Estimates from a network trained on simulations for real and hypothetical materials:

- C$_9$H$_{12}$CuN$_4$O$_6$ (space group P$\bar{1}$): ML-hybrid DFT (HSE06) predicted energy band gap 3.93 eV
- Zn$_5$In$_2$S$_8$ (space group P2): ML-hybrid DFT (HSE06) predicted energy band gap 2.69 eV
- C$_{20}$H$_{28}$MgNa$_2$O$_{26}$ (space group P$\bar{1}$): ML-hybrid DFT (HSE06) predicted energy band gap 3.91 eV
- Y$_4$SiBr$_6$ (space group Pbam): ML-hybrid DFT (HSE06) predicted energy band gap 0.00 eV
- Ba$_2$(PO$_4$)I (space group Pbca): ML-hybrid DFT (HSE06) predicted energy band gap 5.69 eV
- Cs2Ag2PdTe3 (space group R3m): ML-hybrid DFT (HSE06) predicted energy band gap 0.05 eV
- Cs5Nb10Te8S12 (space group Cmmm): ML-HSE06 with spin-orbit coupling predicted energy band gap 0.00 eV
- W$_2$S$_2$(PS$_4$)(P$_2$S$_7$) (space group Pmm2): ML-hybrid DFT (HSE06) predicted energy band gap 2.05 eV
- CoSb$_{10}$Se$_7$S$_9$ (space group P$\bar{1}$): ML-GW (G0W0@r2SCAN) predicted energy band gap 1.02 eV
- SrMgNi$_2$F$_8$ (space group C2/m): ML-hybrid DFT (HSE06) predicted energy band gap 6.40 eV
- Cs$_3$La$_2$InTe$_6$ (space group C2/m): ML-hybrid DFT (HSE06) predicted energy band gap 1.47 eV
- CsCuScS$_3$ (space group Cmcm): ML-hybrid DFT (HSE06) predicted energy band gap 0.00 eV
- SrGeTe$_3$ (space group P2$_1$/c): ML-hybrid DFT (HSE06) predicted energy band gap 1.04 eV
- NaY(BH$_4$)$_4$ (space group Cmcm): ML-hybrid DFT (HSE06) predicted energy band gap 7.16 eV
- Ag15CuU15NbO48 (space group P1): ML-GW (G0W0@HSE06) predicted energy band gap 1.82 eV
- Be3GePN5 (space group P-4): ML-hybrid DFT (HSE06) predicted energy band gap 5.03 eV
- Fe(CO$_3$)F (space group R32): ML-hybrid DFT (HSE06) predicted energy band gap 3.69 eV
- Y(NH$_3$)$_2$PO$_4$ (space group P2$_1$/c): ML-hybrid DFT (HSE06) predicted energy band gap 6.91 eV
- BaMgInSbO$_6$ (space group F$\bar{4}$3m): ML-G0W0 with spin-orbit coupling predicted energy band gap 3.85 eV
- Ca$_3$NbGe$_6$ (space group R$\bar{3}$): ML-hybrid DFT (HSE06) predicted energy band gap 0.00 eV
- Na13Zn4N7 (space group R-3m): ML-hybrid DFT (HSE06) predicted energy band gap 1.21 eV
- Ca5Zr5Cl8F12 (space group C2/c): ML-hybrid DFT (HSE06) predicted energy band gap 1.97 eV
- SrLaN$_{12}$ (space group C2): ML-GW (G0W0@HSE06) predicted energy band gap 3.24 eV
- Y$_2$PtZrO$_6$ (space group Cm): ML-hybrid DFT (HSE06) predicted energy band gap 3.16 eV